{"formula": "Au₃Ti", "sg": "#221", "case": "Au_Ti + Ti_Au antisite pair, charge: 0", "xc": "ML-r²SCAN", "formation energy of a close antisite pair [eV]": 0.9}
{"formula": "Re₂TiBa₄O₁₂", "sg": "#25", "case": "Ti_Re + Re_Ti antisite pair, charge: 0", "xc": "ML-r2SCAN+U", "formation energy of a close antisite pair [eV]": 0.1}
{"formula": "Ga₅Bi₃O₁₂", "sg": "#230", "case": "Ga_O + O_Ga antisite pair, charge: 0", "xc": "ML-r²SCAN", "formation energy of a close antisite pair [eV]": 8.4}
{"formula": "SnZn₂GeP₄", "sg": "#82", "case": "Ge_Sn + Sn_Ge antisite pair, charge: 0", "xc": "ML-r²SCAN", "formation energy of a close antisite pair [eV]": 0.0}
{"formula": "Rh₄Y₈B", "sg": "#227", "case": "Y_Rh + Rh_Y antisite pair, charge: 0", "xc": "ML-r²SCAN", "formation energy of a close antisite pair [eV]": 2.9}
{"formula": "magnesium orthosilicate", "sg": "#227", "case": "Mg_Si + Si_Mg antisite pair, charge: 0", "xc": "ML-r2SCAN+U", "formation energy of a close antisite pair [eV]": 3.3}
{"formula": "Sc₅P₃S", "sg": "#193", "case": "P_Sc + Sc_P antisite pair, charge: 0", "xc": "ML-r²SCAN", "formation energy of a close antisite pair [eV]": 6.0}
{"formula": "MoScLaO₆", "sg": "#149", "case": "Sc_La + La_Sc antisite pair, charge: 0", "xc": "ML-r²SCAN", "formation energy of a close antisite pair [eV]": 1.8}
{"formula": "PtTa₇B₈", "sg": "#59", "case": "Pt_Ta + Ta_Pt antisite pair, charge: 0", "xc": "ML-r²SCAN", "formation energy of a close antisite pair [eV]": 2.9}
{"formula": "PtHf", "sg": "#63", "case": "Pt_Hf + Hf_Pt antisite pair, charge: 0", "xc": "ML-r²SCAN", "formation energy of a close antisite pair [eV]": 4.5}
{"formula": "DyNiGa2", "sg": "Cmcm", "case": "Ga and Ni on each other's sites, charge: 0", "xc": "ML-r²SCAN", "formation energy of a close antisite pair [eV]": 1.2}
{"formula": "MnTiGe", "sg": "#189", "case": "Mn_Ti + Ti_Mn antisite pair, charge: 0", "xc": "ML-r²SCAN", "formation energy of a close antisite pair [eV]": 1.2}
{"formula": "Au₂Pd", "sg": "#139", "case": "Au_Pd + Pd_Au antisite pair, charge: 0", "xc": "ML-r²SCAN", "formation energy of a close antisite pair [eV]": 0.3}
{"formula": "Li2Ru5B4", "sg": "Pbam", "case": "Li and Ru on each other's sites, charge: 0", "xc": "ML-r²SCAN", "formation energy of a close antisite pair [eV]": 1.5}
{"formula": "Ba3Mg4Ga4", "sg": "I-4m2", "case": "Mg and Ba on each other's sites, charge: 0", "xc": "ML-r²SCAN", "formation energy of a close antisite pair [eV]": 1.2}
{"formula": "PtNiAs₂", "sg": "#11", "case": "Ni_Pt + Pt_Ni antisite pair, charge: 0", "xc": "ML-r²SCAN", "formation energy of a close antisite pair [eV]": 0.4}
{"formula": "Pd₃Te₂", "sg": "#63", "case": "Te_Pd + Pd_Te antisite pair, charge: 0", "xc": "ML-r²SCAN", "formation energy of a close antisite pair [eV]": 2.1}
{"formula": "GaZnSr₃", "sg": "#12", "case": "Ga_Zn + Zn_Ga antisite pair, charge: 0", "xc": "ML-r²SCAN", "formation energy of a close antisite pair [eV]": 0.0}
{"formula": "Cd₂Ge₃O₈", "sg": "#12", "case": "Ge_Cd + Cd_Ge antisite pair, charge: 0", "xc": "ML-r²SCAN", "formation energy of a close antisite pair [eV]": 3.1}
{"formula": "ZrPb₂O₅", "sg": "#2", "case": "O_Pb + Pb_O antisite pair, charge: 0", "xc": "ML-r²SCAN", "formation energy of a close antisite pair [eV]": 5.4}
{"formula": "CaZrS₃", "sg": "#62", "case": "Ca_Zr + Zr_Ca antisite pair, charge: 0", "xc": "ML-r2SCAN+rVV10", "formation energy of a close antisite pair [eV]": 1.6}
{"formula": "AgBiOSe", "sg": "#129", "case": "Bi_Ag + Ag_Bi antisite pair, charge: 0", "xc": "ML-r²SCAN", "formation energy of a close antisite pair [eV]": 2.3}
{"formula": "Ce₂Sr₃O₆", "sg": "#167", "case": "Ce_Sr + Sr_Ce antisite pair, charge: 0", "xc": "ML-r2SCAN+U", "formation energy of a close antisite pair [eV]": 0.3}
{"formula": "YbMg2Cu9", "sg": "P63/mmc", "case": "Yb and Mg on each other's sites, charge: 0", "xc": "ML-r²SCAN", "formation energy of a close antisite pair [eV]": 0.3}
{"formula": "ZnSr₂Si₂OS₆", "sg": "#113", "case": "Si_Zn + Zn_Si antisite pair, charge: 0", "xc": "ML-r²SCAN", "formation energy of a close antisite pair [eV]": 2.5}
{"formula": "Ti4Sn3", "sg": "C2/m", "case": "Sn and Ti on each other's sites, charge: 0", "xc": "ML-r²SCAN", "formation energy of a close antisite pair [eV]": 2.2}
{"formula": "HfPd2Si2", "sg": "I4/mmm", "case": "Pd and Si on each other's sites, charge: 0", "xc": "ML-r²SCAN", "formation energy of a close antisite pair [eV]": 1.8}
{"formula": "InAlSr", "sg": "#62", "case": "In_Al + Al_In antisite pair, charge: 0", "xc": "ML-r²SCAN", "formation energy of a close antisite pair [eV]": 0.2}
{"formula": "CuLaSb₂", "sg": "#129", "case": "Cu_Sb + Sb_Cu antisite pair, charge: 0", "xc": "ML-r²SCAN", "formation energy of a close antisite pair [eV]": 2.8}
{"formula": "Ga₂Rh₂Y", "sg": "#139", "case": "Rh_Ga + Ga_Rh antisite pair, charge: 0", "xc": "ML-r²SCAN", "formation energy of a close antisite pair [eV]": 2.1}
{"formula": "ZnAc₂SrS₅", "sg": "#140", "case": "Sr_Ac + Ac_Sr antisite pair, charge: 0", "xc": "ML-r²SCAN", "formation energy of a close antisite pair [eV]": 0.7}
{"formula": "Co2Ge", "sg": "P63/mmc", "case": "Ge and Co on each other's sites, charge: 0", "xc": "ML-r²SCAN", "formation energy of a close antisite pair [eV]": 1.6}